Surrogate-model predictions

At the ML-r2SCAN+rVV10 level, hexagonal ScB2 (10-11)/B2 TbMg (100) shows a work of separation of 2.6 J/m^2.

At the ML-r2SCAN+rVV10 level, bcc Na (110)/hexagonal NbN (10-11) shows a work of separation of 1.14 J/m^2.

According to ML-r2SCAN+rVV10, δ-UO3 (100)/orthorhombic LaAsTe (001) has a work of separation of 1.28 J/m^2.

According to ML-r2SCAN+rVV10, Ir (001) bonded to Si-terminated Mo5Si3 (110) (remark: this method has passed no lab check, and failed one on pairs that react) has a work of separation of 4.83 J/m^2.

At the ML-r2SCAN+rVV10 level, cubic LuS (100)/monoclinic Ni3Sn4 (001) shows a work of separation of 1.63 J/m^2.

According to ML-r2SCAN+rVV10, bcc Nb (100)/cubic BaMoO3 (100) has a work of separation of 3.57 J/m^2.

According to ML-r2SCAN+rVV10, cubic Mo3Ga (110)/TaN (10-10) [P-6m2] has a work of separation of 3.33 J/m^2.

At the ML-r2SCAN+rVV10 level, trigonal Ag2F (01-11)/hexagonal TiB2 (10-11) shows a work of separation of 2.01 J/m^2.

According to ML-r2SCAN+rVV10, rhombohedral Zr3O (11-23)/tetragonal TaMoN (001) has a work of separation of 3.17 J/m^2.

According to ML-r2SCAN+rVV10, Cmcm Pd3Te2(010) on P42/nmc ZrO2(001) (remark: this method failed a lab check: work of separation) has a work of separation of 0.67 J/m^2.

According to ML-r2SCAN+rVV10, Cd (0001) bonded to N-terminated tungsten carbide-type TaN (10−12) (remark: this method has passed no lab check, and failed one on pairs that react) has a work of separation of 1 J/m^2.

According to ML-r2SCAN+rVV10, I4/mmm Ca4As2O(001) on P3121 Te(10-10) has a work of separation of 0.78 J/m^2.